Machine-learning estimates, not calculations

| formula | case | functional | remark | ε(2+/+) − E_v [eV] |
|---|---|---|---|---|
| baddeleyite (zirconium oxide) | Al–N complex (Al_Zr–N_i) | ML-estimated hybrid DFT (HSE06) | shallow levels aren't counted | 1.67 |